Machine-learning estimates, not calculations

compound & space group & system & theory & result \\
\hline
polar orthorhombic HfO2 & - & one N atom in place of a host O atom and Fe substituting for Hf side by side & ML-HSE06 & binding energy of the +4 complex 1.77 eV \\
α-Al2O3 & - & Li_Al-Ti_Al complex & surrogate HSE06 & reaction energy gain for Li_Al(-1) + Ti_Al(+1) → Li_Al–Ti_Al(0) 0.87 eV \\
wurtzite GaN & P63mc & interstitial oxygen beside fluorine in place of one nitrogen atom & ML-estimated HSE06 & binding energy (positive if they attract) (between neutral defects) 4.46 eV \\
β-Si3N4 & P63/m & Ca on Si's site next to interstitial vanadium (V, which isn't a vacancy) & estimated HSE06 & pair binding energy (energy cost of separating the pair) for Ca_{Si}²⁻ + vanadiumᵢ⁰ -> (Ca_{Si}–vanadiumᵢ)²⁻ 0.63 eV \\
rutile (TiO2) & - & Fe substituting for Ti paired with a V_O vacancy & surrogate HSE06 & pair binding energy at total charge +2 0.32 eV \\
4H-SiC & - & Mg_Si-Na_i pair & estimated HSE06 & pair binding energy for a Fermi level at the valence band's top 0.2 eV \\
rutile GeO2 & P42/mnm & nearest-neighbor pair of a Na_Ge substitution and Ca replacing a Ge atom & estimated HSE06 & fixed-charge binding energy for Ca_Ge(0) + Na_Ge(+1) → Ca_Ge–Na_Ge(+1) 2.29 eV \\
wurtzite AlN & - & Co interstitial directly beside one H atom in an interstitial position & ML-HSE06 & binding energy (positive if they attract) (Fermi level at mid-gap) 0.2 eV \\